* Rb4ErPu3S8 (P21/c): ML-r2SCAN+rVV10 average electron effective mass 15.4 m0
* La3Te4PPtRh3 (Cc): ML-DFT (r2SCAN) average electron effective mass 1.21 m0
* C12H11ClN4O4 (Cm): ML-r2SCAN+rVV10 average electron effective mass 8.7 m0
* BaLa4Al4TiO15 (Cmmm): ML-DFT (r2SCAN) average electron effective mass 2.22 m0